Estimated by a model fitted to DFT

Task: estimate the estimated r²SCAN+rVV10 result for bcc Li(111) grown on half-Heusler LiZnN(110) (remark: this method failed a lab check: work of separation).
Answer: work of separation 1.34 J/m²

Task: estimate the estimated r²SCAN+rVV10 result for hexagonal Zr(0001) grown on hexagonal Zr$_{5}$Al$_{3}$C(0001).
Answer: work of separation 3.85 J/m²

Task: estimate the estimated r²SCAN+rVV10 result for hexagonal Ti$_{3}$Se$_{4}$(10$\bar{1}$0) grown on tetragonal LaOF(100) (remark: this method failed a lab check: work of separation).
Answer: work of separation 1.17 J/m²

Task: estimate the estimated r²SCAN+rVV10 result for rhombohedral LaCuO$_{2}$(01$\bar{1}$2) grown on monoclinic Y$_{2}$Si$_{2}$O$_{7}$(010).
Answer: work of separation 1.1 J/m²

Task: estimate the estimated r²SCAN+rVV10 result for cubic BAs(111)B grown on rock-salt HoN(100).
Answer: work of separation 1.9 J/m²

Q: What does estimated r²SCAN+rVV10 give for orthorhombic NbB(001) grown on tetragonal Hf$_{2}$Ge(101)?
A: The work of separation is 4.12 J/m².

Task: estimate the estimated r²SCAN+rVV10 result for L12 Ni$_{3}$Si(110) grown on trigonal SrMg$_{2}$Sb$_{2}$(10$\bar{1}$1) (remark: this method failed a lab check: work of separation).
Answer: work of separation 2.08 J/m²

Task: estimate the estimated r²SCAN+rVV10 result for cubic SrPd$_{2}$(100) grown on fcc Al(100).
Answer: work of separation 3.19 J/m²